| formula | space group | system | theory | remark | result |
|---|---|---|---|---|---|
| Zn(0001) on YF3(001) (β-YF3 structure) | - | - | ML-r2SCAN+rVV10 with HSE06 band edges | - | n-type Schottky barrier height 4.16 eV |
| monoclinic Ag$_4$HgP$_{12}$ | P2$_1$/c | antisite silver on the phosphorus sublattice, in the growth that favours it most | ML-r2SCAN with HSE06 band edges | further charges may be stable | formation energy with the Fermi level at midgap 1.47 eV |
| Fm-3m LaMg3(111) on P-3m1 ZrS2(0001) | - | - | ML-r2SCAN+rVV10 with HSE06 band edges | this method failed a lab check | n-type Schottky barrier height 0.20 eV |
| PdCu$_3$(110) on a BaS(100) substrate | - | - | ML-r2SCAN+rVV10 | this method failed a lab check | work of separation W$_{sep}$ 1.29 J/m2 |